Surrogate-model predictions

According to ML-r2SCAN+rVV10, Ru₄Si₃(001) on a SiSe₂(110) substrate (remark: this method failed a lab check: work of separation) has a work per unit area to separate the interface into two free surfaces of 0.8 J/m².